amorphous Si54Mg26Cu13P7 oxide by ML-r²SCAN with HSE06's shift (remark: a learned potential made the glass; this method failed a lab check) => predicted Tauc optical gap 4.83 eV
non-crystalline Si₀.₅₁Te₀.₃₉Zr₀.₁O₂ by ML-r²SCAN with HSE06's shift (remark: a learned potential made the glass; this method failed a lab check) => predicted Tauc optical gap 4.01 eV
non-crystalline Ge₂₀S₃₆Se₄₄ by ML-r²SCAN with HSE06's shift (remark: a learned potential made the glass; this method failed a lab check) => predicted Tauc optical gap 1.99 eV
amorphous Ag76Nb24 oxide by ML-r²SCAN with HSE06's shift (remark: a learned potential made the glass; this method failed a lab check) => predicted Tauc optical gap 2.58 eV
non-crystalline Ta₀.₅₂Al₀.₄₈OxNy (N/(N+O) = 0.27) by ML-r²SCAN with HSE06's shift (remark: a learned potential made the glass; this method failed a lab check) => predicted Tauc optical gap 3.76 eV
amorphous Sn67Cu25Zr8 oxide by ML-r²SCAN with HSE06's shift (remark: a learned potential made the glass; this method failed a lab check) => predicted Tauc optical gap 2.56 eV
amorphous Lu45Zr31Si24 oxide by ML-r²SCAN with HSE06's shift (remark: a learned potential made the glass; this method failed a lab check) => predicted Tauc optical gap 5.47 eV
non-crystalline Si₄₃Te₅₇ by ML-r²SCAN with HSE06's shift (remark: a learned potential made the glass; this method failed a lab check) => predicted Tauc optical gap 1.19 eV
non-crystalline Ge₁₈Se₅₂Te₃₀ by ML-r²SCAN with HSE06's shift (remark: a learned potential made the glass; this method failed a lab check) => predicted Tauc optical gap 1.13 eV
amorphous Si88Sr12 oxynitride with 25% N by ML-r²SCAN with HSE06's shift (remark: a learned potential made the glass; this method failed a lab check) => predicted Tauc optical gap 5.54 eV
non-crystalline Al₀.₆Zr₀.₃₃Si₀.₀₇OxNy (N/(N+O) = 0.07) by ML-r²SCAN with HSE06's shift (remark: a learned potential made the glass; this method failed a lab check) => predicted Tauc optical gap 4.78 eV
amorphous Si49Al47C4 oxynitride with 49% N by ML-r²SCAN with HSE06's shift (remark: a learned potential made the glass; this method failed a lab check) => predicted Tauc optical gap 4.98 eV